Estimates for ideal, clean interfaces

| compound | theory | remark | work of separation [J/m²] |
|---|---|---|---|
| bcc Li(100) deposited on cubic KMgF3(100) | estimated r2SCAN+rVV10 | this method failed a lab check: work of separation | 0.56 |
| C40 TaGe2(10-11) deposited on tetragonal MoO2(100) | estimated r2SCAN+rVV10 | - | 1.43 |